Surrogate-model predictions

## monoclinic HfO2 in P21/c, Li on Hf's site next to interstitial O
surrogate hybrid DFT (HSE06) results
remark: shallow levels aren't counted
ε(-3/-1) − Ev: 2.12 eV

## monoclinic O2Zr, Cu incorporated on the Zr sublattice next to N in an interstitial position (Cu_Zr–N_i)
estimated hybrid DFT (HSE06) results
remark: shallow levels aren't counted
ε(-2/-1) − Ev: 2.99 eV

## 2H-MoS2, Be incorporated on the Mo sublattice next to N incorporated on the S sublattice (Be_Mo–N_S)
ML-predicted hybrid DFT (HSE06) results
remark: shallow levels aren't counted
ε(-3/-2) − Ev: 1.14 eV

## cubic CdTe, Li incorporated on the Cd sublattice next to Ni in an interstitial position (Li_Cd–Ni_i)
estimated hybrid DFT (HSE06) results
remark: shallow levels aren't counted
ε(-1/0) − Ev: 0.88 eV

## wurtzite AlN in No. 186, Mg incorporated on the Al sublattice next to Sr incorporated on the Al sublattice (Mg_Al–Sr_Al)
ML-predicted hybrid DFT (HSE06) results
remark: shallow levels aren't counted
ε(0/+1) − Ev: 0.58 eV

## zinc-blende AsGa in No. 216, Li in an interstitial position next to N in an interstitial position (Li_i–N_i)
ML-hybrid DFT (HSE06) results
remark: shallow levels aren't counted
ε(0/+1) − Ev: 0.19 eV

## hexagonal GaN, Mn incorporated on the Ga sublattice next to S incorporated on the N sublattice (Mn_Ga–S_N)
ML-estimated hybrid DFT (HSE06) results
remark: shallow levels aren't counted
ε(0/+1) − Ev: 1.22 eV

## hexagonal La2O3 in No. 164, C incorporated on the La sublattice next to Cl incorporated on the O sublattice (C_La–Cl_O)
ML-estimated hybrid DFT (HSE06) results
remark: shallow levels aren't counted
ε(-5/-4) − Ev: 5.13 eV

## 4H-CSi in No. 186, Al incorporated on the C sublattice next to Mg incorporated on the Si sublattice (Al_C–Mg_Si)
ML-estimated hybrid DFT (HSE06) results
remark: shallow levels aren't counted
ε(-2/-1) − Ev: 2.17 eV

## GaInO4Zn in No. 10, N incorporated on the O sublattice next to Se incorporated on the O sublattice (N_O–Se_O), an ordered alloy
estimated hybrid DFT (HSE06) results
remark: shallow levels aren't counted
ε(+4/+5) − Ev: 0.48 eV

## h-BN in No. 194, As incorporated on the N sublattice next to La incorporated on the B sublattice (As_N–La_B)
surrogate hybrid DFT (HSE06) results
remark: shallow levels aren't counted
ε(+2/+3) − Ev: 0.34 eV

## α-OSn in No. 129, Na incorporated on the Sn sublattice next to Cr in an interstitial position (Na_Sn–Cr_i)
ML-estimated hybrid DFT (HSE06) results
remark: shallow levels aren't counted
ε(+1/+2) − Ev: 0.43 eV

## Si2N2O in Cmc21, Al on Si's site next to Be on Si's site
ML-predicted hybrid DFT (HSE06) results
remark: shallow levels aren't counted
ε(-1/0) − Ev: 1.12 eV

## 2H-S2W, Cl incorporated on the S sublattice next to Se incorporated on the S sublattice (Cl_S–Se_S)
ML-predicted hybrid DFT (HSE06) results
remark: shallow levels aren't counted
ε(0/+1) − Ev: 1.15 eV

## MgO in Fm-3m, Na on Mg's site next to Sb on Mg's site
ML-hybrid DFT (HSE06) results
remark: shallow levels aren't counted
ε(0/+1) − Ev: 3.34 eV

## zinc-blende AlAs, Re incorporated on the Al sublattice next to Zr incorporated on the Al sublattice (Re_Al–Zr_Al)
estimated hybrid DFT (HSE06) results
remark: shallow levels aren't counted
ε(+2/+3) − Ev: 0.13 eV

## beta-Ga2O3 in No. 12, N incorporated on the O sublattice next to Na incorporated on the Ga sublattice (N_O–Na_Ga)
ML-predicted hybrid DFT (HSE06) results
remark: shallow levels aren't counted
ε(+2/+3) − Ev: 1.39 eV

## diamond cubic Si, Cu substitutional next to O in an interstitial position (Cu_Si–O_i)
ML-hybrid DFT (HSE06) results
remark: shallow levels aren't counted
ε(-1/0) − Ev: 0.54 eV

## zinc-blende SiGe in F-43m, B on Ge's site next to interstitial vanadium (V, which isn't a vacancy), an ordered alloy
estimated hybrid DFT (HSE06) results
remark: shallow levels aren't counted
ε(0/+1) − Ev: 0.61 eV

## α-Al2O3 in R-3c, Cd on Al's site next to N on O's site
estimated hybrid DFT (HSE06) results
remark: shallow levels aren't counted
ε(+3/+4) − Ev: 0.23 eV

## wurtzite BeO in P63mc, F on O's site next to interstitial Co
surrogate hybrid DFT (HSE06) results
remark: shallow levels aren't counted
ε(-2/0) − Ev: 7.94 eV

## bixbyite In2O3 in Ia-3, Ca on In's site next to interstitial Na
estimated hybrid DFT (HSE06) results
remark: shallow levels aren't counted
ε(0/+1) − Ev: 0.32 eV

## alpha-quartz GeO2, Be incorporated on the Ge sublattice next to I incorporated on the O sublattice (Be_Ge–I_O)
surrogate hybrid DFT (HSE06) results
remark: shallow levels aren't counted
ε(-1/0) − Ev: 2.63 eV

## ZB InP, B incorporated on the In sublattice next to a vacancy on the P sublattice (B_In–V_P)
surrogate hybrid DFT (HSE06) results
remark: shallow levels aren't counted
ε(-1/0) − Ev: 1.3 eV

## cubic AsB, antisite B on the As sublattice next to S incorporated on the As sublattice (B_As–S_As)
estimated hybrid DFT (HSE06) results
remark: shallow levels aren't counted
ε(-1/0) − Ev: 0.44 eV

## β-Si3N4 in P63/m, C on Si's site next to Na on Si's site
ML-hybrid DFT (HSE06) results
remark: shallow levels aren't counted
ε(0/+1) − Ev: 0.64 eV

## HfO4Si in No. 141, Ga incorporated on the Si sublattice next to Mo incorporated on the Hf sublattice (Ga_Si–Mo_Hf)
surrogate hybrid DFT (HSE06) results
remark: shallow levels aren't counted
ε(-2/-1) − Ev: 5.43 eV

## CuAu-type As2GaIn, Se incorporated on the As sublattice next to Ti incorporated on the In sublattice (Se_As–Ti_In), an ordered alloy
ML-predicted hybrid DFT (HSE06) results
remark: shallow levels aren't counted
ε(0/+2) − Ev: 0.59 eV

## wurtzite OZn, Hf incorporated on the Zn sublattice next to interstitial Zn (Hf_Zn–Zn_i)
ML-predicted hybrid DFT (HSE06) results
remark: shallow levels aren't counted
ε(+2/+4) − Ev: 2 eV

## C-type O3Y2, As incorporated on the O sublattice next to Se incorporated on the O sublattice (As_O–Se_O)
surrogate hybrid DFT (HSE06) results
remark: shallow levels aren't counted
ε(0/+1) − Ev: 2.8 eV

## alpha-Ge, S substitutional next to a Te substitutional (S_Ge–Te_Ge)
surrogate hybrid DFT (HSE06) results
remark: shallow levels aren't counted
ε(0/+2) − Ev: 0.65 eV

## rhombohedral perovskite AlLaO3, Ge incorporated on the La sublattice next to a vacancy on the La sublattice (Ge_La–V_La)
ML-estimated hybrid DFT (HSE06) results
remark: shallow levels aren't counted
ε(+1/+2) − Ev: 0.15 eV